Surrogate-model predictions for real and hypothetical materials.

ML-r2SCAN+rVV10 run on Co(NbO3)(OH) [Pnma], at 300 K finished: c-axis lattice thermal conductivity = 4.5 W/m-K
ML-r2SCAN with HSE06 band edges run on zirconium monosilicide/gallium nitride (0001) stack (remark: this method failed a lab check) finished: hole barrier height = 2.53 eV